# Estimates from a network trained on simulations for known or invented materials (not calculations)

ML-r²SCAN gives tetragonal La2V18Co7As7 [I-4m2] a product of resistivity and electron mean free path along the least favourable axis of 66 ×10⁻¹⁶ Ω m².
ML-r²SCAN gives tetragonal Pt2TaCa2 [P4/mbm] a product of resistivity and electron mean free path along the least favourable axis of 33 ×10⁻¹⁶ Ω m².
ML-r²SCAN predicts that tetragonal Y2Pd3Cu4 [P42/mnm] has a product of resistivity and electron mean free path along the least favourable axis of 21 ×10⁻¹⁶ Ω m².
ML-r²SCAN gives BaCuInSn2 [Imm2] a product of resistivity and electron mean free path along the least favourable axis of 36 ×10⁻¹⁶ Ω m².
ML-r²SCAN gives Ni3In2Sn [P6/mmm] a product of resistivity and electron mean free path along the least favourable axis of 22 ×10⁻¹⁶ Ω m².
ML-r²SCAN gives monoclinic Ir3Ge2Te [P21/c] a product of resistivity and electron mean free path along the least favourable axis of 42 ×10⁻¹⁶ Ω m².
ML-r²SCAN predicts that monoclinic La8AuGa2 [C2/m] has a product of resistivity and electron mean free path along the least favourable axis of 35 ×10⁻¹⁶ Ω m².
ML-r²SCAN gives hexagonal Zr3RuRh2Ag3 [P-62m] a product of resistivity and electron mean free path along the least favourable axis of 23 ×10⁻¹⁶ Ω m².
ML-r²SCAN predicts that HgInSbTe [R3m] has a product of resistivity and electron mean free path along the least favourable axis of 615 ×10⁻¹⁶ Ω m².
ML-r²SCAN gives tetragonal Pd9Ti2Sn [P4/mmm] a product of resistivity and electron mean free path along the least favourable axis of 71 ×10⁻¹⁶ Ω m².
ML-r²SCAN predicts that monoclinic SrMnFeC3 [C2] has a product of resistivity and electron mean free path along the least favourable axis of 108 ×10⁻¹⁶ Ω m².
ML-r²SCAN gives orthorhombic BaRhAs [Pnma] a product of resistivity and electron mean free path along the least favourable axis of 56 ×10⁻¹⁶ Ω m².